Estimates, from a fitted model

For each compound: ML-estimated bandgap [eV]; ML-estimated bulk modulus [GPa]
La4MnTe6O is 1.26, 53
Sb5NO7 is 2.70, 35
Mg$_{8}$B$_{5}$O$_{15}$F is 6.54, 130
RbKSe4 is 1.77, 14
Lu0.7Pr0.3VO4 [I41/amd] is 3.53, 130
ZnMnSi$_{2}$O$_{6}$ is 5.06, 110
CsTi$_{1.57}$W$_{0.43}$O$_{6}$ is 3.11, 90
GaAs$_{0.15}$P$_{0.85}$ is 2.12, 80
RhBiI$_{3}$Br$_{3}$ is 1.29, 16
Cu$_{2}$ZnSn$_{0.19}$Zr$_{0.81}$Se$_{4}$ is 1.49, 54
Zr$_{3}$Nd$_{2}$K$_{2}$O$_{10}$ is 4.90, 130
Hg$_{3}$Ta$_{2}$S$_{9}$ is 1.84, 27
Sc$_{2}$Ba$_{2}$Te$_{5}$ is 1.12, 36
P$_{2}$Ir$_{0.75}$Os$_{0.25}$ is 0.89, 230
Pr3PS5Cl2 is 2.88, 49
ZnHg$_{2.7}$Mn$_{0.3}$Se$_{2}$Cl$_{4}$ is 2.32, 27